In place of calculations or measurements, all entries below give a machine-learned model's estimate of what the named method would yield. Some random noise has been added.

Here the relaxed adhesion energy (work per area to split the interface, minimized over which surface keeps the impurity) for Ni(001) bonded to rock salt-type SrO(001) with 7.6 atoms/nm² of F in between (remark: not checked against measurements) is given by surrogate r2SCAN as 0.9 J/m2.
The surrogate r2SCAN+rVV10 relaxed separation work (lower of the values for leaving the impurity on the film or on the substrate) for an interface holding O at a coverage of 0.71 ML between Ta(110) and C-ended Ti3AlC(111) (antiperovskite structure) (remark: this method has passed no lab check, and failed one on pairs that react) is 3.83 J/m2.
The work of separation (relaxed, with the impurity staying on whichever surface gives the lower energy) that surrogate r2SCAN assigns to Hf(0001) on CoSi(001) (FeSi structure) with 5.2 atoms/nm² of B trapped beneath the film (remark: not checked against measurements) is 3.69 J/m².
With exchange and correlation described by surrogate r2SCAN, the relaxed separation work (lower of the values for leaving the impurity on the film or on the substrate) for Sn(100) on GaN(10-10) (wurtzite structure) with 10.4 atoms of P per square nanometre where the two meet (remark: not checked against measurements) is 0.5 J/m².
Surrogate r2SCAN relaxed work of separation (cost per unit area of detaching the film, with the impurity on the more favourable face) for a layer of Bi(0001) on a substrate of ThO2(111) (fluorite structure) with 6.6 atoms/nm² of Ti sandwiched between them (remark: not checked against measurements): 0.99 J/m2.
Within the surrogate r2SCAN approximation, the relaxed work of separation (cost per unit area of detaching the film, with the impurity on the more favourable face) for the interface between Ru(0001) and CrB-type TaB(111) containing a sheet density of 8.2e14 Cl atoms per cm² (remark: not checked against measurements) takes the value about 0.35 J/m².
For the interface between Cr(110) and TaN(001) (rock salt structure) containing a sheet density of 1.0e15 O atoms per cm² (remark: this method has passed no lab check, and failed one on pairs that react), we find the surrogate r2SCAN+rVV10 work of adhesion (energy per area to part the interface into relaxed surfaces, leaving the impurity where the energy is lower) to be about 2.0 J/m².
The surrogate r2SCAN+rVV10 result for the work of separation (relaxed, with the impurity staying on whichever surface gives the lower energy) of the Pt(111)/β-gallia-type Ga2O3(100) interface with C at 3/4 monolayer coverage (remark: this method failed a lab check: a work of adhesion's change between two substrates) is 0.5 J/m².
For the Pb(001)/molybdenum disilicide-type WSi2(110) stack with Zr at a coverage of 1/4 ML between the layers (remark: this method has passed no lab check, and failed one on pairs that react), the film-substrate work of separation (including relaxation, with the impurity remaining on the surface where it is more stable) at the surrogate r2SCAN+rVV10 level of theory is 1.8 J/m2.
The surrogate r2SCAN+rVV10 number for the relaxed adhesion energy (work per area to split the interface, minimized over which surface keeps the impurity) of Rh(111) on WO3(010) (monoclinic tungsten trioxide structure) with an amount of C equivalent to 3/4 ML where the two meet (remark: this method failed a lab check: a work of adhesion's change between two substrates) is about 0.7 J/m².
Surrogate r2SCAN+rVV10 predicts the separation energy per unit area (after relaxation, impurity kept on the side that minimizes the energy) for Zr-ended Zr2SnC(0001) (211 MAX structure) coated with Tl(0001), with O at 8.7 atoms per nm² at the boundary (remark: this method has passed no lab check, and failed one on pairs that react) to be 1.0 J/m².
The surrogate r2SCAN prediction for the relaxed adhesion energy (work per area to split the interface, minimized over which surface keeps the impurity) of B-ended CuAl2-type Ta2B(001) covered first with H at a dose of 1.0e15 cm^-2 and then with K(110) (remark: not checked against measurements) is 0.61 J/m2.
For the interface between Bi(0001) and LaScO3(010) (orthorhombic perovskite structure) containing C at 6.9 atoms per nm² (remark: not checked against measurements), we find the surrogate r2SCAN relaxed separation work to be 0.0 J/m².
Surrogate r2SCAN+rVV10 relaxed separation energy per unit area for the Ta(110)/CaF2(111) (fluorite structure) boundary decorated with B at a dose of 3.1e14 cm^-2 (remark: this method failed a lab check: a work of adhesion's change between two substrates): about 0.6 J/m².
